These calculated values have been blurred a little, so none is exact

At the approximate HSE06 level, migration of interstitial germanium in GaP [F-43m] (zinc-blende, charge +2) shows a diffusion barrier (in all three dimensions) of 0.94 eV. At the approximate HSE06 level, a complex of aluminum substituting for silicon and nitrogen substituting for oxygen in Si2N2O [Cmc21] shows a binding energy at E_F = the conduction band's bottom of -1.65 eV. According to approximate r2SCAN, W in interstitial configuration [+6] in TiO2 [I41/amd] (anatase) (remark: In r2SCAN a form with the displaced host atom further from the guest, or the host further rearranged, lies up to 0.5 eV below the lowest compact form) has a migration energy (in all three dimensions) of 2.52 eV. At the approximate HSE06 level, a complex of one Li atom in place of a host Al atom and Li at a site normally held by Al at nearest-neighbour separation in wurtzite AlN [P63mc] (remark: Li_Al–Li_Al(-4) may not be converged; Li_Al–Li_Al can rearrange into a lower defect) shows a transition level above valence band (-3/-4) of 3.58 eV. According to approximate r2SCAN, interstitial In with charge +1 in BN (zinc-blende) has a kinetic barrier to long-range diffusion (in all three dimensions) of 6.82 eV. At the approximate HSE06 level, a complex of the O vacancy and a vacant O site in hafnon, HfSiO4 shows a (+2/+1) level measured from the valence band maximum of 2.46 eV. At the approximate HSE06 level, an empty Te lattice site directly beside Cl on the Te sublattice in zinc-blende CdTe (remark: the host may rearrange around Cl_Te–v_Te(+1)) shows a binding energy (positive if they attract) (Fermi level at mid-gap) of -0.69 eV. At the approximate r2SCAN level, mobile interstitial B in the +3 charge state in ZrO2 [P21/c] (monoclinic) shows a migration barrier (along [0 0 1]) of 0.57 eV. According to approximate HSE06, the La_Hf-Mg_Hf pair in monoclinic HfO2 (remark: the host may rearrange around La_Hf–Mg_Hf(0)) has a binding energy, neutral complex from neutral partners of 0.48 eV. According to approximate HSE06, the V_F-H_i pair in fluorite CaF2 (remark: the atom fills the vacancy; at or just beyond a band edge in HSE06) has a E(0/-2) − E_VBM of 9.4 eV. According to approximate HSE06, B atom at an interstitial site, q = +3 in BeO [P63mc] (wurtzite) (remark: r2SCAN's barrier changed by +0.32 eV from the smaller supercell to the larger, so it may not be converged in the cell's size) has a hopping barrier for long-range diffusion (in all three dimensions) of 1.84 eV. According to approximate HSE06, an extra, interstitial O atom next to an O atom at an interstitial site in 4H-SiC [P63mc] (remark: O_i–O_i(+2) can rearrange into a lower defect) has a binding energy (positive if they attract) (O_i(+1) + O_i(+1) → O_i–O_i(+2)) of 1.3 eV. According to approximate HSE06, Ti on the Al sublattice paired with Ca at a site normally held by Al at nearest-neighbour distance in α-Al2O3 has a charge-conserving binding energy for Ca_Al(-1) + Ti_Al(0) → Ca_Al–Ti_Al(-1) of 0.32 eV. According to approximate HSE06, substitutional sulfur on the oxygen sublattice next to a gallium vacancy in beta-Ga2O3 (remark: S_O–v_Ga(+5) may not be converged; S_O–v_Ga(+3) can rearrange into a lower defect; S_O–v_Ga can rearrange into a lower defect) has a thermodynamic +5/+3 level above the valence band of 1.05 eV. At the approximate HSE06 level, interstitial Ga beside Zn on the Ga site in wurtzite GaN [P63mc] (remark: Zn_Ga–Ga_i(0) has rearranged away from the named sites) shows a binding energy (positive if they attract) (between neutral defects) of 4.88 eV. At the approximate r2SCAN level, Si_Pt–V_Pt pair in Pt (fcc) (remark: The final single points moved r2SCAN's barrier by -0.10 eV, so it depends on the k-points, or on which electronic state a run finds) shows a migration enthalpy (in all three dimensions) of 0.7 eV.